Estimated by a model fitted to DFT

[ML-predicted r²SCAN+rVV10] ReB₂(112̄0) (rhenium diboride structure) covered by Sr(111) (remark: this method has passed no lab check, and failed one on pairs that react): interfacial cleavage energy = 2.58 J/m2
[ML-predicted r²SCAN+rVV10] film of TiGe₂(111) [Fddd] on BaTe(100) [Fm3̄m] (remark: this method failed a lab check: work of separation): work of separation (WoS) = 0.55 J/m2
[ML-predicted r²SCAN+rVV10] film of BaGeO₃(001) [P2₁2₁2₁] on SnSe(100) [Pnma]: work of separation (WoS) = 0.5 J/m2
[ML-predicted r²SCAN+rVV10] film of Mg(0001) [P6₃/mmc] on Zn(0001) [P6₃/mmc]: work of separation (WoS) = 1.24 J/m2